Machine-learning estimates, not calculations

Q: What does ML-HSE06 hybrid DFT give for the (F$_\text{O}$ + Li$_\text{Al}$) complex in α-alumina [R-3c, No. 167] (remark: shallow levels aren't counted)?
A: The (0/1+) donor level above the valence band is 0.88 eV.

Task: estimate the ML-predicted HSE06 hybrid DFT result for the (Ag$_\text{Si}$ + Be$_\text{i}$) complex in diamond cubic silicon [Fd-3m, No. 227] (remark: shallow levels aren't counted).
Answer: (0/1+) donor level above the valence band 0.34 eV